compound	space group	theory	ε∞
Gd2YV3O12	P21/m	ML-r²SCANh	4.0
Na3Ag3P2	R-3m	ML-r2SCAN meta-GGA	11